Q: What does ML-r2SCAN+rVV10 give for a-BSiPOx (B:Si:P = 50:36:14) (remark: a learned potential made the glass)?
A: The formation energy per atom is -2.64 eV per atom.

Task: estimate the ML-DFT (PBEsol) result for Ti3MoB3 (space group Cmcm).
Answer: bulk modulus 222 GPa